| Compound | Symmetry | Case | Method | Remark | Result |
|---|---|---|---|---|---|
| amorphous Si0.41Y0.35La0.24O1.283N0.282 | - | - | ML-r²SCAN | a learned potential made the glass | formation energy -3.09 eV/atom |
| RbZnInSbAs | Pnma, no. 62 | (201)-oriented surface | ML-r2SCAN+rVV10 | - | ionization energy 3.71 eV |
| BaSc2Te4 | Pnma | - | ML-r²SCAN | - | static dielectric constant 18.8 |
| MnPaSi2O8 | I-4m2 | - | ML-r2SCAN+U | - | plasma frequency 0.83 eV |
| AgAu on a-ZrO2 | - | - | ML-r²SCAN | a learned potential made the glass | unrelaxed work of separation 0.57 J/m² |
| Sr2ZnTaO5F | Pc, no. 7 | (010)-oriented surface, from the bulk band edges | ML-HSE | - | ionization energy 7.29 eV |
| Sn0.125Ge0.875/Al0.3125Ga0.6875As0.75P0.25 heterojunction on GaAs(110) | - | - | ML-HSE06 + spin-orbit coupling | this method failed a lab check | electron barrier from the first layer into the second 0.50 eV |
| La2AgN | Cmcm, no. 63 | - | ML-r²SCAN | - | estimated band gap 0.00 eV |